Approximate values: calculated results with some random noise added.

With approximate HSE, the Eb (neutral defects, energy cost of separating the pair) for a boron–aluminum defect pair (B(C)–Al(Si)) in beta-SiC (remark: Al_Si(0) may not be converged) is about 1.3 eV.
According to approximate r²SCAN, the E(0/1+) - E_VBM for C on O's site next to Cl on O's site in alpha-Al2O3 (R-3c) equals about 2.39 eV.
The ΔE_seg (In0.5Al0.5P bulk → interface) that approximate HSE assigns to an interfacial Zn impurity occupying the Al, Ga or In site in the In0.5Al0.5P-on-In0.5Ga0.5P(001) heterostructure (1.55 × 10¹⁴ atoms per square centimeter) is -0.19 eV.
Within approximate r²SCAN, the work of adhesion Wad for rigid separation for crystalline VZrN2 on amorphous HfO2 (remark: a learned potential made the glass) comes to about 2.41 J m⁻².
Density functional theory with approximate r²SCAN+rVV10 with HSE06 band edges puts the valence band offset of the bottom layer with respect to the top layer for a bilayer with PtSTe on top of InSe (remark: this method failed a lab check: barrier for holes) at about -1.78 eV.
Approximate r²SCAN | molybdenum in ruthenium at 900 K | free energy of grain boundary segregation | -0.2 eV
Method: approximate r²SCAN; property: upper limit on E_mig for 3D diffusion; structure: In migration by the vacancy mechanism in Ga2O3 (C2/m, β-phase, on Ga's site, paired with a vacancy of Ga, charge -3) (remark: The r2SCAN search in the smaller supercell gave a path whose top lies 0.4 eV above this path's highest saddle in that same cell); value: about 2.75 eV.
Turning to a silicon–carbon defect pair (Si(Zr)–C(O)) in m-ZrO2, the approximate HSE E(2-/2+) - E_VBM amounts to about 3.38 eV.
For PtTeSe on Mo0.25W0.75S2 (remark: this method failed a lab check: barrier for holes), the approximate r²SCAN+rVV10 with HSE06 band edges valence band offset of the bottom layer with respect to the top layer is about 0.0 eV.
Result for a vacancy of Si next to interstitial O in zinc-blende SiGe (F-43m, an ordered alloy) (remark: v_Si–O_i(-2) can rearrange into a lower defect), approximate r²SCAN level, Eb (V(Si)′′ + O(i)^× -> (V(Si)-O(i))′′, energy cost of separating the pair): 1.0 eV.
For a system consisting of an interfacial Pb_Ge or Pb_Si defect in the Si0.5Ge0.5/Si(001) heterostructure (1.69 × 10¹⁴ atoms per square centimeter) (remark: the alloy is an ordered stand-in), the approximate HSE E(Si site, interior of Si) − E(main interface site) is 0.1 eV.
Estimated ΔΦBn for a-Ti0.50Si0.50/Si (contact sample 6, dopant: B_Si, plane 3, site 3, NN: 4 Si) (approximate HSE06 with spin–orbit coupling): about 0.5 eV.
Approximate r²SCAN predicts the lowest calculated energy vs. the NN pair (charge -2, separation 3.61 Å) for Si on B's site next to a vacancy of B in BN (F-43m) to be 0.76 eV.
Within approximate r²SCAN+rVV10 with HSE06 band edges, the Schottky barrier height for electrons for Pm-3m LaZn(100) on R-3m Ba3V2O8(01-12) (remark: this method failed a lab check: a barrier's change between two metals on one substrate) comes to 0.21 eV.
[approximate PBE0] The E(2-/0) - E_VBM for a hydrogen–nitrogen defect pair (H(i)–N(O)) in rhombohedral LaAlO3 (R-3c) is about 5.31 eV.
For the conduction band offset of the second layer with respect to the first layer for the AlxGa1−xN (x = 0.625)/AlxGa1−xN (x = 0.75) interface, pseudomorphic on AlN(0001), the approximate HSE06 with spin–orbit coupling value is 0.13 eV.
The metastable E(1+/2+) - E_VBM that approximate HSE assigns to Be on In's site next to a vacancy of P in zinc-blende InP (F-43m) is 0.90 eV.
The approximate r²SCAN substitutional dopant energy in the sixth silicon atomic layer from the interface, referenced to the primary interface site for bismuth substituted for germanium or silicon at the interface of Ge grown on Si(001) (1.69 × 10¹⁴ atoms per square centimeter) is 0.1 eV.
